Surrogate-model predictions

| compound | method | interface separation energy [J m-2] |
|---|---|---|
| hexagonal ZnS (101̄0)/orthorhombic Y₃TaO₇ (110) junction | estimated r2SCAN+rVV10 | 0.9 |
| Fm-3m PbS(110) on Pmmm KAuO2(001) | estimated r2SCAN+rVV10 | 0.3 |
| rhombohedral B₁₃C₂ (0001)/hexagonal ZrB₂ (0001) junction | estimated r2SCAN+rVV10 | 5.5 |
| Fm-3m Cu(111) on Fd-3m MgCu2(111) | estimated r2SCAN+rVV10 | 3.4 |